These calculated values have been blurred a little, so none is exact.

The value we adopt for the approximate r²SCAN E$_{seg}$ (relative to bulk In$_{0.25}$Ga$_{0.75}$As) of Cd in place of Ga or In at the interface of In0.25Ga0.75As on GaAs(001) (0.78×10¹⁴ per cm²) is about 0.08 eV.
Modelling Mg_Al or Mg_Ga at the AlAs/GaAs(001) interface (areal density 0.78 × 10¹⁴ cm⁻²) with approximate r²SCAN, one finds that the E$_{seg}$ (relative to bulk AlAs) is about -0.1 eV.
For reference, the approximate r²SCAN E$_{seg}$ (relative to bulk GaAs) for O_As at the In$_{0.25}$Ga$_{0.75}$As/GaAs(001) interface (areal density 0.78 × 10¹⁴ cm⁻²) is -0.40 eV.
The approximate r²SCAN functional places the dopant segregation energy (interface minus Si bulk) for substitutional Be on Ge or Si sites at the Si/Si$_{0.75}$Ge$_{0.25}$(001) heterointerface (areal density 0.83 × 10¹⁴ cm⁻²) (remark: the alloy is an ordered stand-in) at about -0.22 eV.
Estimated E$_{seg}$ (relative to bulk Si$_{0.5}$Ge$_{0.5}$) for P in place of Ge or Si at the interface of Si0.5Ge0.5 on Si(001) (0.84×10¹⁴ per cm²) (remark: the alloy is an ordered stand-in) (approximate r²SCAN): about -0.13 eV.
Estimated E$_{seg}$ (relative to bulk Si$_{0.5}$Ge$_{0.5}$) for substitutional C on Ge or Si sites at the Si$_{0.5}$Ge$_{0.5}$/Si(110) interface (areal density 0.6 × 10¹⁴ cm⁻²) (remark: the alloy is an ordered stand-in) (approximate r²SCAN): about -0.1 eV.
Note that the approximate HSE06 E$_{seg}$ (relative to bulk Si$_{0.5}$Ge$_{0.5}$) for substitutional Tl on Ge or Si sites at the Si$_{0.5}$Ge$_{0.5}$/Si(001) interface (areal density 1.69 × 10¹⁴ cm⁻²) (remark: the alloy is an ordered stand-in) is 0.1 eV.
